Surrogate-model predictions

According to ML-r2SCAN, monoclinic BaTi₄Ga₄O₁₅ (space group C2, No. 5) has a predicted hydrostatic deformation potential of the lowest direct gap (dE/d ln V) of -1.1 eV.

According to ML-r²SCAN+U, triclinic CuW₃V₂(PO₄)₆ (space group P1, No. 1) has a predicted hydrostatic deformation potential of the lowest direct gap (dE/d ln V) of -0.2 eV.